None of the values below was calculated or measured; each is a machine-learned estimate of what the named method would yield. Some random noise has been added.

ML-predicted HSE06 predicts the association energy (energy released on pairing, with all species neutral) for one Na atom in an interstitial position in the first coordination shell of Na occupying one Ge site in SiGe (F-43m) to be about 2.0 eV.
Next is an interstitial Zn atom added to the Be2V cluster in germanium (remark: all defects neutral), where ML-predicted HSE06 puts the stepwise interstitial binding energy at about 3.17 eV.
The ML-predicted HSE06 defect binding energy (pair and separate parts all uncharged, positive means bound) for the nearest-neighbour pair of a single Co atom replacing Si and one vanadium atom in an interstitial position in SiGe, ordered as zinc blende (the real alloy is random) is 2.1 eV.
The ML-predicted HSE06 number for the pair binding energy (energy of the isolated neutral defects minus that of the neutral pair) of the 1NN complex of the Nb_i defect with one F atom in an interstitial position in Si is 1.3 eV.
Density functional theory with ML-predicted HSE06 puts the association energy (energy released on pairing, with all species neutral) for the nearest-neighbour pair of a single Pt atom replacing Si and a single vanadium interstitial in Si at 1.7 eV.
Note that the ML-predicted HSE06 trapping energy (energy released when the neutral cluster binds one more neutral interstitial) for the vacancy-dopant cluster P2V in Ge after capturing interstitial Nb is 2.89 eV.
In the case of one Ni atom in an interstitial position held at a complex of one vacancy and two C on adjoining lattice sites in Si, the interstitial binding energy (relative to the existing neutral cluster and a distant neutral interstitial, positive if bound) from ML-predicted HSE06 is about 3.02 eV.
The ML-predicted HSE06 value of the neutral-pair binding energy (positive when the pair is more stable than its separate neutral parts) for a complex of a single vanadium interstitial and interstitial Mn at nearest-neighbour separation in silicon is 1.68 eV.
Checked the ML-predicted HSE06 pair binding strength (energy by which the neutral pair lies below its separate neutral constituents) for SiGe (F-43m) containing the La_Si substitutional defect and the Al-on-Ge substitution as nearest neighbours and got 1.07 eV.
ML-predicted HSE06 sequential binding energy (energy with which the preformed neutral cluster holds one further neutral interstitial) for interstitial Li bound to the vacancy-dopant cluster Sb4V in germanium: 0.8 eV.
According to ML-predicted HSE06, the pair binding strength (energy by which the neutral pair lies below its separate neutral constituents) for one Y atom in place of a host Ge atom and a single Al interstitial side by side in Ge equals 3.5 eV.
The ML-predicted HSE06 data give the neutral binding energy (referenced to the two isolated neutral defects, positive if pairing is favoured) for an interstitial Co atom and H at a site normally held by Si on neighbouring sites in silicon as about 3.4 eV.
Evaluating the neutral complex binding energy for the Pt_i defect with Sc at a site normally held by Ge as its nearest neighbour in SiGe, ordered as zinc blende (the real alloy is random) with ML-predicted HSE06 gives about 3.42 eV.
